Learned estimates of DFT results for materials that may not exist:

ML-r²SCAN run on ordered MgGe0.5Si0.5P2 (I-4, no. 82), neutral magnesium-site vacancy, Mg-rich finished: energy of formation = 4.38 eV
ML-r²SCAN run on zinc gallium nitride (ZnGa17N18) (Cm, no. 8), neutral nitrogen-site vacancy, N-rich finished: energy of formation = 0.52 eV
ML-r²SCAN run on lanthanum gallium arsenide (La2GaAs) (Cmcm, no. 63), neutral gallium-site vacancy, Ga-rich finished: energy of formation = 2.03 eV
ML-r²SCAN run on ordered Mg0.75Hg0.25S (P-43m, no. 215), neutral magnesium-site vacancy, Mg-rich finished: energy of formation = 5.99 eV
ML-r2SCAN+rVV10 run on thallium copper niobium telluride (Tl2CuNbTe4) (C2/c, no. 15), neutral copper-site vacancy, Cu-rich finished: energy of formation = 0.90 eV
ML-r2SCAN+U run on gadolinium protactinium oxide (GdPaO4) (I4_1/amd, no. 141), neutral oxygen-site vacancy, O-rich finished: energy of formation = 5.94 eV
ML-r2SCAN+rVV10 run on CH5ClNO3PZn (P2_1/c, no. 14), neutral oxygen-site vacancy, O-rich finished: energy of formation = 3.97 eV
ML-r²SCAN run on TaRhSi (Ima2), neutral Si vacancy, Si-rich finished: energy of formation = 3.22 eV
ML-r²SCAN run on SnNb3O6 (P63), neutral O vacancy, O-rich finished: energy of formation = 5.12 eV
ML-r²SCAN run on KCuMoO4·H2O (Pbca), neutral Cu vacancy, Cu-rich finished: energy of formation = 1.18 eV
ML-r²SCAN run on MnIn12 (Im-3), neutral Mn vacancy, Mn-rich finished: energy of formation = 0.53 eV
ML-HSE06 run on barium chromium neptunium sulfide (Ba2CrNpS6) (C2/m, no. 12), neutral sulfur-site vacancy, S-rich finished: energy of formation = 1.73 eV